At the ML-HSE06 level, PbTi16Ra15O48 (Fmm2, #42) shows a predicted band gap of 3.61 eV.

According to ML-HSE06, AcK2SbTe4 (P2/m, #10) has a predicted band gap of 1.77 eV.

According to ML-HSE06, ThSr2Te4 (I-42d, #122) has a predicted band gap of 1.83 eV.

At the ML-HSE06 level, Ca3LaSi2Sn3Rh11 (R3m, #160) shows a predicted band gap of 0.00 eV.

At the ML-HSE06 level, C2H6B10 (P-1, #2) shows a predicted band gap of 4.14 eV.

At the ML-HSE06 level, FIrP2 (R-3m) shows a predicted band gap of 1.12 eV.

At the ML-HSE06 level, Cs2Mg(H2As2O7)2·2H2O (P-1) shows a predicted band gap of 5.93 eV.

According to ML-DD-r²SCANH with spin-orbit coupling, SnTi2Ca3Li2O10 (P-1, #2) has a predicted band gap of 5.48 eV.

At the ML-HSE06 level, Ta4ZrC2N2 (R3, #146) shows a predicted band gap of 0.00 eV.

According to ML-HSE06, ScRbGeTe3 (P2_1/m, #11) has a predicted band gap of 1.25 eV.

At the ML-HSE06 level, WZr6GdO16 (R3, #146) shows a predicted band gap of 1.92 eV.

According to ML-HSE06, LaScGeSe (P-42m) has a predicted band gap of 0.00 eV.

According to ML-HSE06, W2Bi4TeO15 (P1, #1) has a predicted band gap of 3.23 eV.

At the ML-DD-r²SCANH with spin-orbit coupling level, ordered Ge0.125Si0.875N (P3m1, #156) shows a predicted band gap of 3.74 eV.

At the ML-HSE06 level, NbAgK2S4 (P2_1/c, #14) shows a predicted band gap of 3.01 eV.

At the ML-HSE06 level, In2MgGeAs4 (I-4, #82) shows a predicted band gap of 0.90 eV.

At the ML-DD-r²SCANH level, Be7SiN6 (I4/mmm, #139) shows a predicted band gap of 5.26 eV.

According to ML-DD-RSH-CAM, calcium scandate (CaSc2O4) (Pnma, #62) has a predicted band gap of 6.63 eV.

According to ML-HSE06, SnZn2Mg2 (Cmmm, #65) has a predicted band gap of 0.00 eV.

According to ML-HSE06, Zr5K4O12 (I-42d, #122) has a predicted band gap of 5.20 eV.

According to ML-HSE06, Pd4Zr3Si4 (Pm, #6) has a predicted band gap of 0.00 eV.

According to ML-HSE06, Ni2Cu4InSc (I-4m2, #119) has a predicted band gap of 0.00 eV.

At the ML-HSEsol level, Zn2Cu2TeSe3 (C2, #5) shows a predicted band gap of 0.00 eV.

According to ML-HSE06, Fe5Zn9Mg6P6N9 (P6_3/m, #176) has a predicted band gap of 0.14 eV.

At the ML-HSE06 level, Ti5RaO11 (P2_1/c, #14) shows a predicted band gap of 4.33 eV.

At the ML-HSE06 level, FeAs4O12 (P1, #1) shows a predicted band gap of 2.07 eV.

At the ML-HSE06 level, Ba6Ti5OS15 (C2221) shows a predicted band gap of 1.33 eV.

At the ML-HSE06 level, PaK2Te3O12 (R-3m, #166) shows a predicted band gap of 0.00 eV.

At the ML-HSE06 level, ordered Ba0.5Ca0.5O (P4/mmm, #123) shows a predicted band gap of 3.42 eV.

At the ML model of an optimally tuned hybrid with spin-orbit coupling level, ZnAg2SiSeS3 (P1, #1) shows a predicted band gap of 2.98 eV.

According to ML-HSE06, K2Sn3Br8 (C2/m) has a predicted band gap of 3.23 eV.

At the ML-DD-r²SCANH with spin-orbit coupling level, ZrYO2(O2) (Cm) shows a predicted band gap of 5.88 eV.